# Surrogate-model predictions for real and hypothetical materials (not simulated directly)

According to ML-r2SCAN+rVV10, P4/mmm NbIr(110) on I-42m Cu2ZnGeS4(001) (remark: this method failed a lab check) has an ideal work of separation of 2.6 J/m^2.

At the ML-r2SCAN+rVV10 level, Fm-3m Al(100) on C2/c Ta6S(10-1) (remark: this method failed a lab check) shows an ideal work of separation of 3.3 J/m^2.

At the ML-r2SCAN+rVV10 level, ZrMo₂ (100) [Fd-3m] grown on Sm₂O₂S (0001) [P-3m1], coincidence cell 2 (remark: this method failed a lab check) shows an ideal work of separation of 2.1 J/m^2.

According to ML-r2SCAN+rVV10, IrSi (011) [Pnma] grown on RuO₂ (110) [P4₂/mnm] (remark: this method failed a lab check) has an ideal work of separation of 2.5 J/m^2.

At the ML-r2SCAN+rVV10 level, MnPt (101) [P4/mmm] grown on Cu (111) [Fm-3m] (remark: this method failed a lab check) shows an ideal work of separation of 3.5 J/m^2.

According to ML-r2SCAN+rVV10, CoAl (100) [Pm-3m] grown on BaSnO₃ (010) [Amm2] (remark: this method failed a lab check) has an ideal work of separation of 2.7 J/m^2.

According to ML-r2SCAN+rVV10, P42/mnm TiO2(110) on R-3m Ti5Al2C3(0001) (remark: this method failed a lab check) has an ideal work of separation of 3.4 J/m^2.

At the ML-r2SCAN+rVV10 level, Ni₃B (001) [Pnma] grown on SiC₂N₄ (110) [Pn-3m] (remark: this method failed a lab check) shows an ideal work of separation of 1.0 J/m^2.